Machine-learning estimates (not first-principles results).

| compound | symmetry | case | method | remark | result |
|---|---|---|---|---|---|
| CaPd₂Ge₂ | P4mm, no. 99 | - | ML-r²SCAN | - | direction-averaged coefficient of linear thermal expansion (CLTE) at room temperature 15.0 ×10⁻⁶ K⁻¹ |
| Cs₇KRb₇LiSe₈ | P2/m, no. 10 | - | ML-r²SCAN+rVV10 | without LO-TO splitting | top zone-centre optical mode 230 cm-1 |
| Zr₂TiRh₄Sb₄ | I-42m, no. 121 | at 300 K | ML-r²SCAN | - | isotope-pure lattice thermal conductivity (LTC) 10.5 W m⁻¹ K⁻¹ |
| Ta₄Ti₃Ga₂Ir₆Au₇ | C2/c, no. 15 | - | ML-r²SCAN | - | E_form -0.53 eV atom⁻¹ |